At room temperature the ML-estimated formation enthalpy of Mn2Te6Ti is approximately -0.54 eV/atom. At room temperature the ML-estimated formation enthalpy of Cs7O4 (P6/mmm, No. 191) is approximately -1.18 eV/atom. At room temperature the ML-estimated formation enthalpy of Ca3Nb6O20Ti is approximately -3.02 eV/atom. At room temperature the ML-estimated formation enthalpy of VS3 is approximately -0.87 eV/atom.